Learned estimates of DFT results for known or invented materials (not simulated directly)

| Crystal | Space group | Theory | Density [g/cm³] |
|---|---|---|---|
| Hf3Ag5 | Cmmm, orthorhombic | ML-r²SCAN | 12 |
| Ti12As3In | Pmmm, orthorhombic | ML-r²SCAN | 5.7 |
| SnSeS | P2_1/m, monoclinic | ML-r²SCAN+rVV10 | 5.2 |
| K4FeSbCl12 | Pmm2 | ML-r²SCAN+U+rVV10 | 2.6 |